Q: What does ML-r2SCAN meta-GGA give for tetragonal YCu$_{2}$Si$_{2}$ [I4/mmm]?
A: The ⟨ε$_{2}$^inter⟩ (800–2500 nm) is 21.

Q: What does ML-r2SCAN meta-GGA give for Y2RuGe [Amm2]?
A: The ⟨ε$_{2}$^inter⟩ (800–2500 nm) is 38.

Q: What does ML-r2SCAN meta-GGA give for CaLiSc6 [P4/mmm]?
A: The ⟨ε$_{2}$^inter⟩ (800–2500 nm) is 34.

Task: estimate the ML-r2SCAN meta-GGA result for tetragonal Sr$_{2}$ZnSbO$_{6}$ [I4/m].
Answer: ⟨ε$_{2}$^inter⟩ (800–2500 nm) 4

Q: What does ML-r2SCAN meta-GGA give for tetragonal Ba$_{2}$AgRh$_{4}$Ge$_{3}$ [P$\bar{4}$m2]?
A: The ⟨ε$_{2}$^inter⟩ (800–2500 nm) is 33.

Q: What does ML-r2SCAN meta-GGA give for tetragonal ScZrIr$_{6}$ [P4/mmm]?
A: The ⟨ε$_{2}$^inter⟩ (800–2500 nm) is 45.

Task: estimate the ML-r2SCAN meta-GGA result for Dy4Al2CrGe4C [P21/m].
Answer: ⟨ε$_{2}$^inter⟩ (800–2500 nm) 21

Q: What does ML-r2SCAN meta-GGA give for orthorhombic Rh$_{2}$In$_{2}$Ga [Immm]?
A: The ⟨ε$_{2}$^inter⟩ (800–2500 nm) is 19.

Task: estimate the ML-r2SCAN meta-GGA result for monoclinic CsLa$_{12}$Mn$_{2}$Ru$_{4}$ [P2$_{1}$/m].
Answer: ⟨ε$_{2}$^inter⟩ (800–2500 nm) 38

Q: What does ML-r2SCAN meta-GGA give for tetragonal Y$_{7}$Pd$_{2}$Se$_{2}$ [I4$_{1}$md]?
A: The ⟨ε$_{2}$^inter⟩ (800–2500 nm) is 31.

Task: estimate the ML-r2SCAN meta-GGA result for monoclinic InPdZnGe$_{2}$ [Pm].
Answer: ⟨ε$_{2}$^inter⟩ (800–2500 nm) 53

Task: estimate the ML-r2SCAN meta-GGA result for Sr8Ag2Au [C2/m].
Answer: ⟨ε$_{2}$^inter⟩ (800–2500 nm) 30

Task: estimate the ML-r2SCAN+rVV10 result for monoclinic La$_{4}$OsSeS$_{2}$ [P2/m].
Answer: ⟨ε$_{2}$^inter⟩ (800–2500 nm) 9

Q: What does ML-r2SCAN meta-GGA give for tetragonal MgPd [P4/mmm]?
A: The ⟨ε$_{2}$^inter⟩ (800–2500 nm) is 13.

Task: estimate the ML-r2SCAN meta-GGA result for hexagonal SrCo$_{9}$P$_{5}$ [P6$_{3}$/mmc].
Answer: ⟨ε$_{2}$^inter⟩ (800–2500 nm) 35

Q: What does ML-r2SCAN meta-GGA give for Ag₂CeSi₂ [I4/mmm, no. 139]?
A: The ⟨ε$_{2}$^inter⟩ (800–2500 nm) is 31.